Estimates, from a fitted model

Each compound, then its ML-estimated total thermal conductivity [W/(cm K)]
cubic Al<sub>0.1</sub>Sc<sub>1.9</sub>O<sub>3</sub> (aluminum scandium oxide) (Ia-3) is 0.117
Lu<sub>0.8</sub>Y<sub>0.2</sub>O (lutetium yttrium oxide) is 0.178
cubic Cu-Sn compound Cu<sub>2</sub>Sn (Fm-3m) is 1.05
CaMgFe2O5 is 0.058
CuZnS<sub>2</sub> (copper zinc sulfide) is 0.103
SmSbO is 0.108
LiBr<sub>0.97</sub>N<sub>0.03</sub> is 0.0129
Hg5SeS4 is 0.0070